Crystal	Space group	Case	Theory	Remark	Result
Sc4Mg6C9	P2/m	(100) facet	ML-DFT-r2SCAN	-	workfunction 3.5 eV
AlGeSe	R-3m	Al vacancy, in the growth that favours it most	ML-r2SCAN+rVV10 with HSE06 band edges	further charges may be stable	formation energy with the Fermi level at midgap 1.3 eV
GaAs1−xPx (x = 0.125)/InxGa1−xP (x = 0.375) heterojunction, strained to GaAs (001)	-	-	ML-HSE06 with spin–orbit coupling	this method failed a lab check	Ev(GaAs0.875P0.125) - Ev(In0.375Ga0.625P) 0.4 eV
Bi4Ga2S9	P-3c1	S-on-Bi antisite defect, at the chemical potential limit most favorable to the defect	ML-r2SCAN+rVV10 with HSE06 band edges	further charges may be stable	formation energy with the Fermi level at midgap 0.8 eV
BeSnAsP	I2_12_12_1	substitutional O impurity at the As site	ML-r2SCAN with HSE06 band edges	further charges may be stable	acceptor ionization energy (-1/0) 0.4 eV
ZnAu2F8	I-4	-	ML-DFT-HSE06	-	estimated energy gap 4.2 eV
CaDyScSe4	Pnma	-	ML-r2SCAN, quasi-harmonic to first order	-	direction-averaged linear expansion coefficient αL(300 K) computed with the r2SCAN functional 12 10⁻⁶/K
ordered Sn0.25Ge0.75F4	P2/m	-	ML-DFT-r2SCAN	-	estimated energy gap 5.0 eV